Sc2IrPt2 in Immm was studied in ML-DFT (r2SCAN), where its lowest plasmon equals 11.7 eV.

Within ML-DFT (r2SCAN), Sc4CoZn in P4/mcc is found to have a lowest plasmon of 13.2 eV.

Within ML-DFT (r2SCAN), Sc2SnGa9 in P4/mmm is found to have a lowest plasmon of 14.2 eV.

Ga3Zn2Sn2 in P312 was studied in ML-DFT (r2SCAN), where its lowest plasmon equals 13.1 eV.

YPt2Ga2 in P63/mmc was studied in ML-DFT (r2SCAN), where its lowest plasmon equals 14.1 eV.

Within ML-DFT (r2SCAN), Y2Rh3Sb in I4/m is found to have a lowest plasmon of 13.1 eV.

Pt2PSe2 in P63/mmc was studied in ML-r2SCAN+rVV10, where its lowest plasmon equals 20.9 eV.

Within ML-DFT (r2SCAN), Sc2IrAl3 in R-3m is found to have a lowest plasmon of 16.9 eV.

Within ML-DFT (r2SCAN), Sc5PdGa4 in P4/mmm is found to have a lowest plasmon of 13.9 eV.

TaNiSb2 in Pnma was studied in ML-DFT (r2SCAN), where its lowest plasmon equals 18.4 eV.

Within ML-DFT (r2SCAN), Ce2Ni6Ga in C2/m is found to have a lowest plasmon of 13.6 eV.

Ca3Ir4Ge4 in Immm was studied in ML-DFT (r2SCAN), where its lowest plasmon equals 15.8 eV.

Within ML-DFT (r2SCAN), RuRh3S4 in P-43m is found to have a lowest plasmon of 19.2 eV.

V4SiSSe2 in P2/m was studied in ML-r2SCAN+rVV10, where its lowest plasmon equals 20.7 eV.

Within ML-r2SCAN+rVV10, BaVCuBi in P4/mbm is found to have a lowest plasmon of 10.9 eV.

Fe2Rh4ZnZr in P4/mmm was studied in ML-DFT (r2SCAN), where its lowest plasmon equals 13.3 eV.

Within ML-DFT (r2SCAN), LaRuRhPd2 in F222 is found to have a lowest plasmon of 8.7 eV.

Within ML-DFT (r2SCAN), Sb2MoIr in P4/mmm is found to have a lowest plasmon of 19.0 eV.

BaAgGe in P63/mmc was studied in ML-DFT (r2SCAN), where its lowest plasmon equals 4.9 eV.

Within ML-DFT (r2SCAN), Na2LiTiN in I4mm is found to have a lowest plasmon of 7.3 eV.

Y8PTe4S3 in R-3m was studied in ML-DFT (r2SCAN), where its lowest plasmon equals 16.8 eV.

Within ML-DFT (r2SCAN), La2Rh3PtSn4 in P-4m2 is found to have a lowest plasmon of 13.2 eV.

Within ML-DFT (r2SCAN), Sc8NiAu2 in C2/m is found to have a lowest plasmon of 12.9 eV.

Within ML-DFT (r2SCAN), Mg15Al12Zn18S10 in Immm is found to have a lowest plasmon of 14.5 eV.